Sr₃TeO₆ (R3̄, No. 148)
functional: ML-r2SCAN
in-plane (ab) hole effective mass: 4.7 mₑ

ordered GaSb₀.₅As₁.₅ (P31c, No. 159)
functional: ML-r2SCAN+rVV10
in-plane (ab) hole effective mass: 0.43 mₑ

RbNa₃Mn₂F₁₂ (P4̄m2, No. 115)
functional: ML-r2SCAN+U
in-plane (ab) hole effective mass: 10.7 mₑ

Rb₃AlO₃ (P6₃/m, No. 176)
functional: ML-r2SCAN+U
in-plane (ab) hole effective mass: 11.5 mₑ

KRbCd2P2 (P4/nmm)
functional: ML-r2SCAN+rVV10
in-plane (ab) hole effective mass: 0.36 mₑ

CaTcRuO₆ (P312, No. 149)
functional: ML-r2SCAN+U
in-plane (ab) hole effective mass: 3.2 mₑ

Cs₄K₃NaCl₈ (R3̄m, No. 166)
functional: ML-r2SCAN+rVV10
in-plane (ab) hole effective mass: 4.2 mₑ

Ag₁₂Te₄H₃Cl (P4̄2m, No. 111)
functional: ML-r2SCAN+rVV10
in-plane (ab) hole effective mass: 0.61 mₑ